Calculated results with some random noise added

ZB InP, nearest-neighbour pair of a single Cd atom replacing In and Cd on the In sublattice / approximate HSE06 / energy lowering upon pairing, Cd_In(-1) + Cd_In(-1) + h⁺ → Cd_In–Cd_In(-1) 0.24 eV
4H-SiC, Ti at a Si site beside C at a Si site / approximate HSE06 / charge-conserving binding energy for C_Si(0) + Ti_Si(0) → C_Si–Ti_Si(0) -0.6 eV
monoclinic HfO2, 1NN complex of the Li interstitial with Y occupying one Hf site / approximate HSE06 / fixed-charge binding energy (q = +1) -0.12 eV
monoclinic Ga2O3, In substituting for Ga paired with Li replacing a Ga atom / approximate HSE06 / energy released by the reaction In_Ga(0) + Li_Ga(-1) → In_Ga–Li_Ga(-1) 0.32 eV
zinc-blende GaP, vacancy on the P sublattice and the N_P substitutional defect side by side / approximate HSE06 (remark: N_P–v_P can rearrange into a lower defect; v_P can rearrange into a lower defect) / fixed-charge binding energy for N_P(0) + v_P(+1) → N_P–v_P(+1) -0.07 eV
silicon, Au substituting for Si next to the Si interstitial / approximate HSE06 / binding energy (attraction positive) for Au_Si(-1) + Si_i(0) → Au_Si–Si_i(-1) 3.1 eV
zinc-blende BAs, nearest-neighbor pair of an As atom occupying a B site and As at a B site / approximate HSE06 / binding energy at E_F = the valence band's top -1.25 eV
monoclinic ZrO2, Ti-on-Zr substitution as a nearest neighbour of a vacancy left by a missing O atom / approximate HSE06 / binding energy associated with Ti_Zr(+1) + v_O(+2) → Ti_Zr–v_O(+3) 0.34 eV
crystalline InGaZnO4, with Ga and Zn ordered in rows, F at an interstitial site next to an interstitial H atom / approximate HSE06 (remark: F_i can rearrange into a lower defect) / binding energy (positive if they attract) (F_i(-1) + H_i(+1) → F_i–H_i(0)) 0.69 eV
α-GaN, Ge_Ga-F_i complex / approximate HSE06 (remark: F_i can rearrange into a lower defect) / stabilization energy of the pair in Ge_Ga(+1) + F_i(-1) → Ge_Ga–F_i(0) -0.01 eV
Hf0.5Zr0.5O2 in hafnia's polar orthorhombic form, with Hf and Zr in alternate (001) planes, tantalum substituting for hafnium beside lanthanum substituting for hafnium / approximate HSE06 / fixed-charge binding energy (q = -1) -0.16 eV
α-quartz SiO2, Zr on Si's site next to interstitial O / approximate HSE06 / pair binding energy for a Fermi level at the conduction band's bottom 0.88 eV
rock-salt MgO, extra, interstitial H atom beside a Na_Mg substitution / approximate HSE06 / fixed-charge binding energy for Na_Mg(-1) + H_i(-1) → Na_Mg–H_i(-2) -0.56 eV
α-Al2O3, nearest-neighbour pair of interstitial O and C on the Al sublattice / approximate HSE06 (remark: the host may rearrange around C_Al–O_i(+3)) / binding energy (positive if they attract) (C_Al(+2) + O_i(+1) → C_Al–O_i(+3)) 1.16 eV
bixbyite In2O3, Si on In's site next to interstitial O / approximate HSE06 / fixed-charge binding energy for Si_In(+1) + O_i(-2) → Si_In–O_i(-1) 1.5 eV
cubic Y2O3, Ca on the Y site paired with N substituting for O / approximate HSE06 / complex binding energy, Ca_Y(-1) + N_O(0) → Ca_Y–N_O(-1) -0.17 eV